# Properties predicted by machine learning for real and hypothetical materials

Task: estimate the ML-r2SCAN result for AuB₂CuSe₄ (I-4).
Answer: effective mass (holes) 0.74 m₀

Q: What does ML-r2SCAN+U+rVV10 give for I₆Rb₂W (Fm-3m)?
A: The effective mass (holes) is 1.40 m₀.